TaPt3 on top of c-BN(001) by ML-r²SCAN → energy per unit interface area 4.30 J/m2
molybdenum difluoride dioxide (MoO2F2) (No. 161), F–O antisite pair, charge: 0 by ML-r²SCAN → close anti-site pair energy 0.69 eV
Li3Cu4P3 (No. 12) by ML-GGA-PBEsol → estimated energy gap 0.00 eV
TaRu7 (No. 139) by ML-r2SCAN+rVV10 → formation energy per atom -0.05 eV/atom
CmHf6N9 (R-3), neutral N vacancy, N-rich by ML-r²SCAN → formation enthalpy 4.37 eV
amorphous Al2O3/Bi3Ta interface, interfacial oxygen 7 nm⁻² by ML-r²SCAN (remark: a learned potential made the glass; this method failed a lab check) → Φm,eff 4.97 eV
BiCu3Te4 (No. 121), neutral Te monovacancy, in the tellurium-rich limit by ML-r²SCAN → formation enthalpy 1.04 eV
CsNaAlPdF7 (No. 1) by ML-r²SCAN → electron band mass 20.4 m₀